Machine-learning estimates, not calculations

Q: What does ML-estimated r2SCAN+rVV10 give for P6/mmm YCu5(11-21)/Fm-3m argon(111) (remark: this method failed a lab check: work of separation)?
A: The interface separation energy is 0.2 J m⁻².

Q: What does ML-estimated r2SCAN+rVV10 give for Cmc2_1 Ag2GeS3(100)/P2_1/c neodymium phosphate (001)?
A: The interface separation energy is 0.4 J m⁻².

Task: estimate the ML-estimated r2SCAN+rVV10 result for Fd-3m YIr2(110)/P6_3/mmc Ta2GaC(0001).
Answer: interface separation energy 5.3 J m⁻²

Q: What does ML-estimated r2SCAN+rVV10 give for P-3m1 PtSe2(0001) on P21/m Ir4Si5(10-1)?
A: The interface separation energy is 1.1 J m⁻².

Q: What does ML-estimated r2SCAN+rVV10 give for Pm-3m Ti3InN(100) on Fm-3m BaO(100) (remark: this method failed a lab check: work of separation)?
A: The interface separation energy is 1.5 J m⁻².

Q: What does ML-estimated r2SCAN+rVV10 give for Pnma dicobalt silicide (001)/Fm-3m thorium(110)?
A: The interface separation energy is 3.8 J m⁻².

Task: estimate the ML-estimated r2SCAN+rVV10 result for R-3 zinc metatitanate (0001)/F-43m aluminum antimonide (110).
Answer: interface separation energy 0.5 J m⁻²

Q: What does ML-estimated r2SCAN+rVV10 give for I4/mcm copper dialuminide (101)/I4/mmm barium orthoplumbate (112) (remark: this method failed a lab check: work of separation)?
A: The interface separation energy is 2.5 J m⁻².